# Machine-learning estimates for materials that may not exist (not first-principles results)

According to ML-r²SCAN, Co4 Dy2 In4 Ti1 (Pmma, No. 51) has an unscreened plasma frequency of 2.02 eV.

At the ML-r²SCAN level, Ba1 Ca1 Co1 Cu1 La2 (Pmm2, No. 25) shows an unscreened plasma frequency of 1.96 eV.

According to ML-r²SCAN+rVV10, Ge2 In4 Sn3 (C2/m, No. 12) has an unscreened plasma frequency of 6.16 eV.

According to ML-r²SCAN, Hf1 N5 Ni5 (C2/m, No. 12) has a plasma energy ħω_p (r2SCAN) of 2.68 eV.

According to ML-r²SCAN, Mg5 Pt1 Zn4 (P4/mmm, No. 123) has an unscreened plasma frequency of 7.32 eV.

According to ML-r²SCAN, Al13 Fe4 (C2/m, No. 12) has an unscreened plasma frequency of 1.74 eV.

At the ML-r²SCAN level, Ba3Pd20O40 (R-3m) shows an unscreened plasma frequency of 0.74 eV.

According to ML-r²SCAN, Be1 Co28 Ga14 Mn7 V7 (P-6, No. 174) has an unscreened plasma frequency of 1.85 eV.

According to ML-r²SCAN, Sr2Pd4Rh3 (Cmce) has an unscreened plasma frequency of 3.05 eV.

According to ML-r²SCAN, Ag3 Ba4 Sc16 Zn1 (I-42m, No. 121) has an unscreened plasma frequency of 1.20 eV.

At the ML-r²SCAN+rVV10 level, Cu2 Ga1 Hf1 (Fm-3m, No. 225) shows an unscreened plasma frequency of 5.87 eV.

According to ML-r²SCAN+rVV10, Pb3 Se4 Sn1 (Pm-3m, No. 221) has an unscreened plasma frequency of 1.01 eV.

According to ML-r²SCAN, Al1 Bi1 Ni1 Sc3 (P4/mmm, No. 123) has an unscreened plasma frequency of 3.44 eV.

According to ML-r²SCAN, Sr2Al3Pt2 (C2/m) has an unscreened plasma frequency of 3.92 eV.

At the ML-r²SCAN+rVV10 level, Bi2 Pb2 Pt1 (P4bm, No. 100) shows an unscreened plasma frequency of 3.91 eV.

According to ML-r²SCAN, Nb4 Ni1 Ru5 (Cmmm, No. 65) has an unscreened plasma frequency of 3.27 eV.

At the ML-r²SCAN level, La2CrRh4Zn3 (P-4m2) shows an unscreened plasma frequency of 2.31 eV.

At the ML-r²SCAN level, Ni3 P3 Pt5 (I41md, No. 109) shows an unscreened plasma frequency of 3.40 eV.

At the ML-r²SCAN level, Ag1 Au3 Sc2 (P4mm, No. 99) shows an unscreened plasma frequency of 4.07 eV.

According to ML-r²SCAN, Al16 Os7 Sc6 (Fm-3m, No. 225) has an unscreened plasma frequency of 2.23 eV.

At the ML-r²SCAN level, CaBe2Ge2-type NdNi2As2 shows an unscreened plasma frequency of 3.84 eV.

At the ML-r²SCAN, from the Fermi surface level, F4 O1 Ta2 (Im-3m, No. 229) shows a ⟨ωp⟩ of 2.03 eV.

At the ML-r²SCAN level, O2 V1 Yb1 (Fd-3m, No. 227) shows an unscreened plasma frequency of 1.10 eV.

At the ML-r²SCAN level, Fe2Bi12Pt4Rh3 (Pc) shows an unscreened plasma frequency of 2.59 eV.